Provenance: each value below was estimated by a machine-learned model emulating the named method, and none was calculated or measured. Some random noise has been added.

According to surrogate r²SCAN, the relaxed interfacial work of separation for a layer of Ag(001) on a substrate of C40-structured TaSi₂(0001) with 5.1 atoms/nm² of sulfur sandwiched between them (remark: not checked against measurements) equals about 0.6 J m⁻².
Going by surrogate r²SCAN, the work of separation after relaxation for Ru(0001) on B-terminated aluminium diboride-structured ZrB₂(0001) with titanium at 7.7 atoms per nm² between them (remark: not checked against measurements) should be 3.8 J m⁻².
The surrogate r²SCAN prediction for the relaxed film-substrate work of separation of a layer of Sb(0001) on a substrate of Hf-terminated aluminium diboride-structured HfB₂(0001) with 1.43 ML of carbon sandwiched between them (remark: not checked against measurements) is 0.8 J m⁻².
The relaxed interfacial work of separation obtained with surrogate r2SCAN+rVV10 for a layer of W(110) on a substrate of rock salt-structured MgO(110) with carbon at a dose of 1.3e15 cm^-2 sandwiched between them (remark: this method failed a lab check: a work of adhesion's change between two substrates) is 0.9 J m⁻².
The relaxed work of separation (impurity left on the energetically preferred surface) for RuAl(110) on ruthenium diboride-structured RuB₂(210) with boron at a coverage of 0.61 ML between them (remark: not checked against measurements), according to surrogate r²SCAN, is 3.45 J m⁻².
